## In$_{0.25}$Al$_{0.75}$As$_{0.4375}$P$_{0.5625}$/Ga$_{0.6875}$In$_{0.3125}$P heterostructure on a (001) GaAs substrate
ML-HSE06+SOC results
remark: this method failed a lab check
barrier height for electrons going from In$_{0.25}$Al$_{0.75}$As$_{0.4375}$P$_{0.5625}$ to In$_{0.3125}$Ga$_{0.6875}$P: 0.16 eV

## amorphous SiO2/HfO2 with an oxide layer of 50% Gd and 50% Tm
ML-r2SCAN results
remark: a learned potential made the glass; this method failed a lab check; the HfO2 is largely crystalline
shift in threshold voltage: -0.345 V

## orthorhombic LuFeGe in Pnma, #62
ML-r2SCAN results
intrinsic resistivity at 300 K: 94 uOhm cm

## monoclinic HfZrO$_{4}$(001) [ferroelectric hafnia (100)]/Cu$_{2}$CdSiTe$_{4}$(001) junction
ML-r²SCAN+rVV10 results
remark: this method failed a lab check
ideal work of separation (W$_{sep}$): 0.51 J/m²

## KNb$_{0.25}$Ta$_{0.75}$O$_{3}$/PbSnO$_{3}$ heterostructure on a (001) SrTiO$_{3}$ substrate
an ML model of a dielectric-dependent hybrid+SOC results
remark: this method failed a lab check
barrier height for electrons going from KTa$_{0.75}$Nb$_{0.25}$O$_{3}$ to PbSnO$_{3}$: 0.34 eV

## SrAg2SnSe4 in I222, Ag vacancy, in the growth that favours it most
ML-r²SCAN+rVV10 with HSE06 band edges results
remark: further charges may be stable
formation energy (E$_{F}$ = E$_{g}$/2): -0.57 eV

## rhombohedral ZnNi$_{4}$NbO$_{8}$ in R3m, #160
ML-PBEsol results
shear elastic modulus: 54 GPa

## monoclinic KYCd$_{2}$Te$_{4}$ in Pm, #6
ML-r²SCAN+rVV10 results
compression modulus: 27.1 GPa

## Ag2InGaO4 in P-3m1, O vacancy
ML-DD-RSH-CAM results
remark: further charges may be stable
transition level ε(+/0) measured from the VBM: 1.71 eV

## film of Mo$_{3}$Si(110) on YTaO$_{4}$(010)
ML-r²SCAN+rVV10 with HSE06 band edges results
remark: this method failed a lab check
n-SBH: 0.95 eV

## film of NiTe$_{2}$(0001) on PbZrO$_{3}$(100)
ML-r²SCAN+rVV10 with HSE06 band edges results
remark: this method failed a lab check
n-SBH: 2.39 eV

## tetragonal ordered Mg$_{0.5}$Hg$_{0.5}$Ag in I-4m2, #119
ML-r2SCAN results
intrinsic resistivity at 300 K: 5.5 uOhm cm